ML estimates for real and hypothetical materials.

| crystal | method | remark | work of separation [J/m²] |
|---|---|---|---|
| ZrW2(100) [Fd-3m] on CuInS2(110) [I-42d], coincidence cell 2 | ML-r²SCAN+rVV10 | this method failed a lab check | 3.29 |
| Si(110) [Fd-3m] on PtO2(100) [Pnnm] | ML-r²SCAN+rVV10 | this method failed a lab check | 4.56 |
| MnF2(100) [P4_2/mnm] on ZrPtGe(001) [Pnma] | ML-r²SCAN+rVV10 | this method failed a lab check | 1.40 |
| Si3N4(10-10) [P31c] on NaTlO2(10-14) [R-3m] | ML-r²SCAN+rVV10 | this method failed a lab check | 2.29 |
| Co2AlSi2(11-20) [P-3m1] on Sr3SiO(100) [Pnma] | ML-r²SCAN+rVV10 | this method failed a lab check | 1.38 |
| Cu(100) [Fm-3m] on LaYO3(100) [Pnma] | ML-r²SCAN+rVV10 | this method failed a lab check | 1.31 |
| CoAsS(010) [Pca2_1] on AlInN2(100) [Pmc2_1] [wurtzite (11-20)] | ML-r²SCAN+rVV10 | this method failed a lab check | 1.51 |
| Ta2GaC(0001) [P6_3/mmc] on CaZn2P2(0001) [P-3m1] | ML-r²SCAN+rVV10 | this method failed a lab check | 2.69 |
| LaOF(101) [P4/nmm] on AlInN2(010) [Pmc2_1] [wurtzite (10-10)] | ML-r²SCAN+rVV10 | this method failed a lab check | 1.31 |
| Fm-3m RbF(100) on R-3m As(0001) | ML-r²SCAN+rVV10 | this method failed a lab check | 0.24 |
| AuI(001) [P4_2/ncm] on CaTe(100) [Fm-3m] | ML-r²SCAN+rVV10 | this method failed a lab check | 0.23 |
| GaSe(0001) [P6_3/mmc] on SrTe(100) [Fm-3m] | ML-r²SCAN+rVV10 | this method failed a lab check | 0.25 |
| GaP(100) [F-43m] on CdBr2(0001) [P6_3mc] [4H polytype] | ML-r²SCAN+rVV10 | this method failed a lab check | 0.26 |
| KTaO3(100) [Pm-3m] on PrOBr(001) [P4/nmm] | ML-r²SCAN+rVV10 | this method failed a lab check | 0.28 |
| Sn(100) [I4_1/amd] on CaZn2P2(0001) [P-3m1] | ML-r²SCAN+rVV10 | this method failed a lab check | 0.70 |
| Al2O3(100) [C2/m] on PbI2(0001) [P6_3mc] [4H polytype] | ML-r²SCAN+rVV10 | this method failed a lab check | 0.25 |
| Pmmn CuTe(001) on Pm-3m SrTiO3(110) | ML-r²SCAN+rVV10 | this method failed a lab check | 0.31 |
| Fd-3m ZrW2(110) on Imma SiB3(100), fit 3 | ML-r²SCAN+rVV10 | this method failed a lab check | 4.74 |
| Pm-3n V3Si(100) on I4/mmm B(101) | ML-r²SCAN+rVV10 | this method failed a lab check | 4.68 |
| In(101) [I4/mmm] on LaRh(010) [Cmcm] | ML-r²SCAN+rVV10 | this method failed a lab check | 1.80 |
| PdSe2(001) [Pbca] on KNbO3(100) [Amm2] | ML-r²SCAN+rVV10 | this method failed a lab check | 0.30 |
| NbSi2(0001) [P6_222] on Ba3W2O9(11-23) [R-3c] | ML-r²SCAN+rVV10 | this method failed a lab check | 1.04 |
| CoPt(001) [P4/mmm] on Si(111) [Fd-3m] | ML-r²SCAN+rVV10 | this method failed a lab check | 4.08 |
| Sr2Nb2O7(010) [Cmc2_1] on AuBr(001) [P4_2/ncm] | ML-r²SCAN+rVV10 | this method failed a lab check | 0.29 |
| TeO2(110) [P4_12_12] on AlSb(110) [F-43m] | ML-r²SCAN+rVV10 | this method failed a lab check | 1.08 |
| I41/a SrZnF4(001) on P-4m2 CdZnTe2(001) [zincblende (100)] | ML-r²SCAN+rVV10 | this method failed a lab check | 0.45 |
| Mg3P2(100) [Ia-3] on Sc2S3(001) [Fddd] | ML-r²SCAN+rVV10 | this method failed a lab check | 0.97 |
| Ca(100) [Fm-3m] on NiSi2(110) [Fm-3m] | ML-r²SCAN+rVV10 | this method failed a lab check | 2.09 |
| Pnma Ir2Si(010) on Pm-3m HoTl(111) | ML-r²SCAN+rVV10 | this method failed a lab check | 3.73 |
| LiH(100) [Fm-3m] on InI(010) [Cmcm] | ML-r²SCAN+rVV10 | this method failed a lab check | 0.27 |
| YZn(111) [Pm-3m] on ZrPtGe(001) [Pnma] | ML-r²SCAN+rVV10 | this method failed a lab check | 3.40 |
| In4Se3(010) [Pnnm] on Ca2ZnN2(001) [I4/mmm] | ML-r²SCAN+rVV10 | this method failed a lab check | 0.59 |